compound & symmetry & case & functional & remark & (0/1−) CTL above the VBM [eV] \\
\hline
Mg4P6N12Se & I-43m & interstitial N & ML-r2SCAN with HSE06 band edges & further charges may be stable & 3.19 \\
Mo$_{4}$Na$_{3}$Cs$_{5}$O$_{16}$ & P1 & V$_\text{O}$ defect & ML-r2SCAN with HSE06 band edges & further charges may be stable & 5.63 \\